Learned estimates of DFT results for possibly hypothetical materials:

compound  symmetry  method  result
SrPtAs  P213  ML-r²SCAN, from the Fermi surface  average plasma frequency ω_p 1.92 eV
Sr3Pt3As  C2/m, No. 12  ML-r2SCAN  plasma frequency 2.41 eV
Zr2Fe3Si  Cmcm, No. 63  ML-r2SCAN  plasma frequency 2.69 eV
CuScAl2  R-3m, No. 166  ML-r2SCAN  plasma frequency 4.07 eV